Estimates, from a fitted model

# ML-estimated average atomic volume [Å³ per atom]; ML-estimated total thermal conductivity [W m⁻¹ K⁻¹]
CuH6MoO7 | 9.8 1.98
Br₆ClF₃I₃OTe₁₀ (No. 2) | 32 0.435
Zr0.96Ti0.04Te3 (P21/m) | 29 6.5
CeWB4 | 11.0 13.3
Rb2HfGe3O9 (P-3c1) | 15.4 2.10
Zr2Cu4Br2O11 | 13.3 2.34
AlN₃Zr₄ | 14.1 10.5
HfPd1.4Pt0.6 | 16.6 14.9
O₆P₂W | 13.5 7.2
MnSi₂ (manganese disilicide) | 12.2 10.3
AgS₉Sb₆ | 24 0.90
PdSiZr | 16.3 8.1
K2Li5B7O14 (Ama2) | 10.5 2.86
AsLaSe | 25 1.84
CrGa2S4 (P4/nnc) | 21 3.18
AsLaNO₂ | 14.6 3.01